Estimates from a network trained on simulations for real and hypothetical materials

Formula	Symmetry	Functional	Result
Ti$_{2}$Cu$_{4}$Si$_{2}$Pd$_{10}$Au$_{3}$	P$\bar{3}$m1	ML-r2SCAN meta-GGA	Drude plasma frequency 3.55 eV
Mg4Pd5Bi	P4/mmm	ML-r2SCAN meta-GGA	Drude plasma frequency 5.57 eV
Co$_{2}$PdPt$_{9}$	P4/mmm	ML-r2SCAN meta-GGA	Drude plasma frequency 5.37 eV
La$_{14}$Zn$_{3}$Ga$_{33}$Cu$_{7}$Pd$_{21}$	P$\bar{1}$	ML-r2SCAN meta-GGA	Drude plasma frequency 3.04 eV
AlV$_{3}$Ga$_{6}$Cu$_{2}$Rh$_{3}$	P4/nmm	ML-r2SCAN meta-GGA	Drude plasma frequency 2.72 eV
Fe3Co3NiPd2	P3m1	ML-r2SCAN meta-GGA	Drude plasma frequency 6.03 eV
Nb3Cr8Al	R3m	ML-r2SCAN meta-GGA	Drude plasma frequency 3.39 eV
Sc$_{5}$In$_{4}$Sb$_{3}$Te$_{4}$Se$_{2}$	P2	ML-r2SCAN+rVV10, from the Fermi surface	⟨ħω_p⟩ 2.17 eV
MnNiIr$_{10}$	Pm	ML-r2SCAN+rVV10	Drude plasma frequency 4.48 eV
La$_{5}$AlIn$_{5}$	Cmcm	ML-r2SCAN meta-GGA	Drude plasma frequency 1.82 eV
TbInNi$_{2}$Pd$_{2}$Pt	P1	ML-r2SCAN meta-GGA	Drude plasma frequency 3.17 eV
Zr$_{2}$SC	R$\bar{3}$m	ML-r2SCAN meta-GGA	Drude plasma frequency 4.16 eV
Zr$_{24}$In$_{4}$CoNi$_{3}$	R$\bar{3}$	ML-r2SCAN meta-GGA	Drude plasma frequency 2.02 eV
Ti$_{4}$CoN$_{2}$	Cmcm	ML-r2SCAN meta-GGA	Drude plasma frequency 2.84 eV
La$_{2}$Al	Pnma	ML-r2SCAN meta-GGA	Drude plasma frequency 2.43 eV
La$_{2}$SnSe	R$\bar{3}$m	ML-r2SCAN+rVV10	Drude plasma frequency 1.86 eV